amorphous Ge30Si24Ta46 / ML-r2SCAN (remark: a learned potential made the glass) / static dielectric constant: 18.6
Ni₆O₈Sn (Fm3̄m) / ML-r²SCAN+U+rVV10 / shear modulus: 91 GPa
gamma-AgMgSb / ML-r2SCAN / phonon-limited resistivity at 300 K: 29.1 μΩ cm
amorphous Sr59As41 oxynitride with 28% N / an ML model of a learned potential / density: 4.33 g/cm³
Y2Ni12Ge7 (P-6), (10-10) surface / an ML model of the study of adsorption in HSE06 (starting from r²SCAN's structures) / adsorption energy of H2O by HSE06: -0.82 eV
largely disordered Tc₃Pb/HfO₂ interface, with 2 interfacial O atoms per nm² / ML-r2SCAN (remark: a learned potential made the glass) / unrelaxed work of separation: 1.86 J/m²
Ir₁₅La₁₆MnO₄₈ (P1̄) / ML-r2SCAN / bulk modulus: 185 GPa
amorphous Si61Ni18Ti15Ge6 oxide / ML-r²SCAN+rVV10 (remark: a learned potential made the glass) / Young's modulus: 65 GPa
bilayer CdI / ML-r²SCAN+rVV10 (remark: this method failed a lab check) / work of separation: 0.198 J/m²
Ga₃InP₄ (I4̄2m), interstitial Ga / ML-HSE06 (remark: further charges may be stable) / transition level above valence band (+1/0): 2.13 eV
Mg₂S₄Sn (Cmmm) / ML-r²SCAN+rVV10 / hole mass: 0.96 m_e
Al₉F₄Ga₃Na₄O₁₈ (P2₁/c) / ML-r2SCAN / shear modulus: 78 GPa